Machine-learning estimates, not calculations

According to ML-predicted HSE06, an As_Al-S_O pair in rhombohedral perovskite lanthanum aluminum oxide has a binding energy (positive if they attract) (As_Al(+2) + S_O(+6) → As_Al–S_O(+8)) of -1.8 eV.
At the surrogate HSE06 level, a C_Si-Na_i pair in 4H-carborundum shows a binding energy (positive if they attract) (between neutral defects) of 0.41 eV.
According to estimated HSE06, Lu on Hf's site next to Si on O's site in monoclinic HfO2 (P21/c) (remark: shallow levels aren't counted) has a transition level below conduction band (+1/0) of 2.5 eV.
At the surrogate HSE06 level, a Ba_Si-Ge_Si pair in beta-trisilicon tetranitride shows a binding energy (positive if they attract) (Ba_Si(-1) + Ge_Si(0) → Ba_Si–Ge_Si(-1)) of 0.19 eV.
At the ML-predicted HSE06 level, Lu on La's site next to Y on La's site in hexagonal La2O3 (P-3m1) shows a binding energy (positive if they attract) (Lu_La(+1) + Y_La(0) → Lu_La–Y_La(+1)) of 0.17 eV.
According to ML-estimated HSE06, an In_Ga-Cu_i pair in wurtzite gallium(III) nitride (P6_3mc) (remark: shallow levels aren't counted) has a transition level above valence band (+1/-1) of 3.11 eV.
According to estimated HSE06, vanadium diffusing interstitially in orthorhombic disilicon dinitride oxide (Cmc2_1) (charge state +1) has a migration barrier of 0.5 eV.
At the estimated HSE06 level, S diffusing interstitially in corundum aluminium oxide (R-3c) (charge state 0) shows a migration barrier of 1.52 eV.